Estimates for ideal, clean interfaces

ML-r²SCAN+rVV10 predicts that Fm-3m Pt(100) on I4/mmm Tb2O2Te(101) (remark: this method failed a lab check: work of separation) has a work of separation of 2.06 J/m².
ML-r²SCAN+rVV10 predicts that rhombohedral YOF(0001) covered by monoclinic BiO2(111) has a work of separation of 1.14 J/m².
ML-r²SCAN+rVV10 gives Pnma LaGaO3(110) on R-3 ZnSnF6(01-12) a work of separation of 0.67 J/m².
ML-r²SCAN+rVV10 predicts that hexagonal LaZn5(11-21) covered by orthorhombic VB(010) has a work of separation of 3.48 J/m².
ML-r²SCAN+rVV10 predicts that P6/mmm YGa2(11-20) on R3c BaB2O4(11-20) (remark: this method failed a lab check: work of separation) has a work of separation of 1.32 J/m².
ML-r²SCAN+rVV10 predicts that C2/c CaAl4O7(100) on P21/c Pb2O3(10-1) has a work of separation of 1.38 J/m².
ML-r²SCAN+rVV10 gives Pmc21 AlInN2(010) [wurtzite (10-10)] on I4/mcm CsN3(101) a work of separation of 0.67 J/m².
ML-r²SCAN+rVV10 gives P-6m2 MoP(10-11) on Im-3m Cr(110) a work of separation of 4.12 J/m².
ML-r²SCAN+rVV10 predicts that cubic ErSb(100) covered by tetragonal NbP(101) has a work of separation of 1.82 J/m².
ML-r²SCAN+rVV10 predicts that tetragonal Nb5Si3(110) covered by cubic NdHg(100) has a work of separation of 2.89 J/m².
ML-r²SCAN+rVV10 predicts that cubic K2Pt(110) covered by orthorhombic Pd3B(001) (remark: this method failed a lab check: work of separation) has a work of separation of 1.65 J/m².
ML-r²SCAN+rVV10 gives cubic Na2Se(111) covered by cubic Ar(111) a work of separation of 0.06 J/m².